Estimated by a model fitted to DFT

{"formula": "Fd-3m ScNi2(110) on R-3m KErTe2(10-14)", "xc": "estimated r²SCAN+rVV10", "remark": "this method failed a lab check: work of separation", "work of separation (WoS) [J/m2]": 1.55}
{"formula": "I4/mmm La2BiO2(101) on top of Pm-3m PrHg(110)", "xc": "estimated r²SCAN+rVV10", "work of separation (WoS) [J/m2]": 1.51}
{"formula": "Pm-3m ZrRu(110) on top of I4/mcm V5Si3(110)", "xc": "estimated r²SCAN+rVV10", "work of separation (WoS) [J/m2]": 4.36}
{"formula": "P6_3/mmc VP(10-10) on top of I-4 Cu2ZnGeTe4(001)", "xc": "estimated r²SCAN+rVV10", "remark": "this method failed a lab check: work of separation", "work of separation (WoS) [J/m2]": 1.13}